Rough figures, taken from calculations and perturbed at random

| Crystal | Symmetry | Case | Method | Remark | Result |
|---|---|---|---|---|---|
| Si2N2O | Cmc21 | F on O's site next to N on O's site | approximate HSE06 | - | E(0/+1) - E_VBM 1.71 eV |
| monoclinic ZrO₂ | - | tantalum-nitrogen pair (Ta_Zr–N_O) | approximate HSE06 | - | E(-1/0) - E_VBM 4.79 eV |
| diamond-cubic Ge | Fd-3m | interstitial F | approximate HSE06 | - | E(-1/+1) - E_VBM -0.08 eV |
| α-Al₂O₃ | R-3c, no. 167 | magnesium-calcium pair (Mg_Al–Ca_Al) | approximate HSE06 | the host may rearrange around Ca_Al–Mg_Al(+2); the host may rearrange around Ca_Al–Mg_Al(+1) | E(+1/+2) - E_VBM 0.93 eV |
| o-HfO₂ | Pca2₁, no. 29 | strontium-carbon pair (Sr_Hf–C_O) | approximate HSE06 | - | E(-2/-1) - E_VBM 3.65 eV |
| diamond cubic Si | Fd-3m, no. 227 | zinc-platinum pair (Zn_Si–Pt_Si) | approximate HSE06 | at or just beyond a band edge in HSE06 | E(-2/-1) - E_VBM 1.82 eV |
| β-Si3N4 | P63/m | Al on Si's site next to B on Si's site | approximate HSE06 | - | E(-2/-1) - E_VBM 1.49 eV |
| ZrHfO₄ | Pc, no. 7 | scandium-fluorine pair (Sc_Hf–F_O), chemically ordered alloy | approximate HSE06 | - | E(-2/-1) - E_VBM 5.65 eV |
| h-BN | P63/mmc | Al on B's site next to a vacancy of N | approximate HSE06 | Al_B–v_N(-1) has rearranged away from the named sites | E(-1/0) - E_VBM 4.33 eV |
| 4H-SiC | - | boron-boron pair (B_Si–B_C) | approximate HSE06 | at or just beyond a band edge in HSE06 | E(0/+1) - E_VBM 0.13 eV |
| hafnon (HfSiO₄) | - | phosphorus-lanthanum pair (P_Si–La_Hf) | approximate HSE06 | La_Hf–P_Si(-4) has rearranged away from the named sites; some electrons of La_Hf–P_Si(-4) may be the host's own; La_Hf–P_Si(-4) may not be converged | E(-4/-2) - E_VBM 6.53 eV |
| wurtzite GaN | P63mc | vacancy of Ga next to a vacancy of N | approximate HSE06 | - | E(-2/-1) - E_VBM 1.93 eV |
| beta-Ga₂O₃ | C2/m, no. 12 | nitrogen-aluminum pair (N_O–Al_Ga) | approximate HSE06 | Al_Ga–N_O(+3) has rearranged away from the named sites | E(+1/+3) - E_VBM 0.86 eV |
| ZB GaAs | - | silicon-arsenic pair (Si_Ga–As_Ga) | approximate HSE06 | - | E(+2/+3) - E_VBM -0.11 eV |